SnAl4O7 (Pmn21), (110) facet, from the bulk band edges / ML-r2SCAN / IP 6.92 eV
CoFeO(AsO4) (Pnma), (001) facet, from the bulk band edges / ML-HSE06 / IP 7.24 eV
Ra2SrO3 (Fddd), (011) facet, from the bulk band edges / ML-r2SCAN / IP 3.01 eV
ZnV2O6 (P-31m), (10-12) facet, from the bulk band edges / ML-HSE06 / IP 8.74 eV